A fitted model's guesses for known or invented materials:

When a native F interstitial (F_{i}) in F2 Fr1 H4 N1 (Pnma) is calculated with ML-HSE06 (remark: further charges may be stable), the (+/0) CTL above the VBM is 2.14 eV. We ran ML-HSE06 on Sn on Ge's site in Ge4Te3Se (R3m) (remark: further charges may be stable) and found that its (+/0) CTL above the VBM is 0.04 eV. When Sn on Mg's site in Mg2Sn2As3P (P-1) is calculated with ML-r²SCAN+rVV10 with HSE06 band edges (remark: further charges may be stable), the (+/0) CTL above the VBM is 1.26 eV. When a F dopant on a S site (F_{S}) in Ag2 S2 Se1 Si1 (Imm2) is calculated with ML-HSE06 (remark: further charges may be stable), the (+/0) CTL above the VBM is 1.36 eV. We ran ML-HSE06 on an O dopant on a N site (O_{N}) in pyrite PtN2 (remark: further charges may be stable) and found that its (+/0) CTL above the VBM is 1.60 eV. When a Cl dopant on an O site (Cl_{O}) in Ba1 O3 Sn1 (Pm-3m) is calculated with ML-HSE06 (remark: further charges may be stable), the (+/0) CTL above the VBM is 2.54 eV. We ran ML-r²SCAN with HSE06 band edges on a Si dopant on a Ga site (Si_{Ga}) in Ga1 Nb1 O4 (P2/c) (remark: further charges may be stable) and found that its (+/0) CTL above the VBM is 4.07 eV. We ran ML-HSE06 on an Al dopant on a Ge site (Al_{Ge}) in Au2 Be2 Ge1 Pd2 Se8 Sn1 (Ccce) (remark: further charges may be stable) and found that its (+/0) CTL above the VBM is 0.06 eV. When Nb on Ti's site in K2TiO3 (Cmcm) is calculated with ML-HSE06 (remark: further charges may be stable), the (+/0) CTL above the VBM is 4.00 eV. We ran ML-DD-RSH-CAM on a vacancy on the F sublattice (V_{F}) in F4 Ge1 (Pmn2_1) (remark: further charges may be stable) and found that its (+/0) CTL above the VBM is 7.95 eV. When a Ta antisite on the Ca site (Ta_{Ca}) in Ca1 Mg1 N3 Ta1 (P-1) is calculated with ML-r²SCAN with HSE06 band edges (remark: further charges may be stable), the (+/0) CTL above the VBM is 2.62 eV. When a vacancy on the F sublattice (v_{F}) in F1 S1 Sr1 V1 (P4/nmm) is calculated with ML-r²SCAN with HSE06 band edges (remark: further charges may be stable), the (+/0) CTL above the VBM is 0.98 eV. We ran ML-HSE06 on K on Ag's site in K5Ag3Mo4O16 (P1) (remark: further charges may be stable) and found that its (+/0) CTL above the VBM is 0.55 eV. When a vacancy on the O sublattice (V_{O}) in C19H13BrO2 (P2_1) is calculated with ML-r²SCAN with HSE06 band edges (remark: further charges may be stable), the (+/0) CTL above the VBM is 0.55 eV. When an Au dopant on a La site (Au_{La}) in La1 Nb1 O4 (C2/c) is calculated with ML-r²SCAN with HSE06 band edges (remark: further charges may be stable), the (+/0) CTL above the VBM is 1.38 eV. We ran ML-r²SCAN with HSE06 band edges on a Sr dopant on an Ag site (Sr_{Ag}) in maricite-type AgMgVO4 (remark: further charges may be stable) and found that its (+/0) CTL above the VBM is 2.84 eV. When S vacancy in CuNiNpS3 (P21) is calculated with ML-HSE06 (remark: further charges may be stable), the (+/0) CTL above the VBM is 0.57 eV. We ran ML-HSE06 on a Sr dopant on an Ag site (Sr_{Ag}) in Ag1 Al2 Cu1 Te4 (I-42m) (remark: further charges may be stable) and found that its (+/0) CTL above the VBM is 1.45 eV. When Se on Sb's site in AgSbSe2 (I-42d) is calculated with ML-HSE06 (remark: further charges may be stable), the (+/0) CTL above the VBM is 0.30 eV. When a Co dopant on a Si site (Co_{Si}) in C1 Si1 (R3m) is calculated with ML-r²SCAN with HSE06 band edges (remark: further charges may be stable), the (+/0) CTL above the VBM is 1.27 eV. When Cl on O's site in Sr3W2O9 (C2/c) is calculated with ML-r²SCAN with HSE06 band edges (remark: further charges may be stable), the (+/0) CTL above the VBM is 3.58 eV. We ran ML-r²SCAN with HSE06 band edges on an O dopant on a N site (O_{N}) in chalcopyrite CaGeN2 (remark: further charges may be stable) and found that its (+/0) CTL above the VBM is 2.91 eV. We ran ML-r²SCAN with HSE06 band edges on a La antisite on the Pd site (La_{Pd}) in Cr1 La1 O6 Pd1 (R3) (remark: further charges may be stable) and found that its (+/0) CTL above the VBM is 0.69 eV. When a native P interstitial (P_{i}) in P4 Sr3 Y2 (Pnnm) is calculated with ML-HSE06 (remark: further charges may be stable), the (+/0) CTL above the VBM is 0.49 eV. We ran ML-HSE06 on a vacancy on the Zn sublattice (V_{Zn}) in Al3 P5 Sn1 Zn1 (P1) (remark: further charges may be stable) and found that its (+/0) CTL above the VBM is 0.52 eV. We ran ML-HSE06 on a Bi antisite on the Mg site (Bi_{Mg}) in Bi2 Mg4 O9 (P-3c1) (remark: further charges may be stable) and found that its (+/0) CTL above the VBM is 2.84 eV. When an Al antisite on the Zn site (Al_{Zn}) in Al1 N4 P1 Zn2 (I-4) is calculated with ML-r²SCAN with HSE06 band edges (remark: further charges may be stable), the (+/0) CTL above the VBM is 4.34 eV. We ran ML-r²SCAN+rVV10 with HSE06 band edges on an O substitutional (O_{Se}) in Se (P3_121) (remark: further charges may be stable) and found that its (+/0) CTL above the VBM is 0.11 eV. When a F dopant on a Se site (F_{Se}) in Se3 Y2 (Fddd) is calculated with ML-r²SCAN+rVV10 with HSE06 band edges (remark: further charges may be stable), the (+/0) CTL above the VBM is 2.02 eV. When a H interstitial (H_{i}) in orthorhombic MgSnN2 is calculated with ML-HSE06 (remark: further charges may be stable), the (+/0) CTL above the VBM is 2.29 eV. When N on O's site in Sr5V3O12F (P63/m) is calculated with ML-HSE06 (remark: further charges may be stable), the (+/0) CTL above the VBM is 1.87 eV. When a vanadium antisite on the Te site in Ca1 O8 Te1 V2 (P2_1/c) is calculated with ML-HSE06 (remark: further charges may be stable), the (+/0) CTL above the VBM is 1.25 eV.